This document contains no calculations or measurements, only machine-learned estimates of what each named method would give. Some random noise has been added.

For reference, the ML-predicted HSE06 sequential binding energy (energy with which the preformed neutral cluster holds one further neutral interstitial) for interstitial Li attached to a vacancy with three B on neighbouring lattice sites in α-germanium is 1.94 eV.
Modelling Sb(Si)-W(Ge) in zinc-blende SiGe (an ordered alloy) with ML-predicted HSE06, one finds that the association energy (neutral pair from neutral constituents, isolated defects minus complex) is 1.0 eV.
For the Co(i)–F(i) center in HfO2 (Pca2_1, orthorhombic), the ML-predicted HSE06 binding energy Eb (neutral defects, positive if bound) is 4.4 eV.
The short answer is that the ML-predicted HSE06 association energy (positive means attraction) for neutral defects for the indium-silver pair (In_W–Agᵢ) in tungstenite (tungsten(IV) sulfide) (P6₃/mmc) is 1.48 eV.
As for a defect pair of an interstitial W atom and a substitutional Ti impurity in silicon-I, the binding energy (positive if they attract) (between neutral defects) with ML-predicted HSE06 comes out at 1.8 eV.
For the E_bind (neutral pair from neutral constituents, energy cost of separating the pair) for Br on O's site next to Mn on Mg's site in MgO (Fm-3m), the ML-predicted HSE06 value is 1.7 eV.
